Values estimated by a neural network for known or invented materials.

| compound | symmetry | functional | remark | result |
|---|---|---|---|---|
| NaLaO(SO4) | Pmm2 | ML-r²SCAN | - | enthalpy of formation -2.46 eV atom⁻¹ |
| Fm-3m Al(110) on F-43m LiZnN(110) | - | ML-r²SCAN+rVV10 | this method failed a lab check | work of separation (WoS) 1.93 J/m^2 |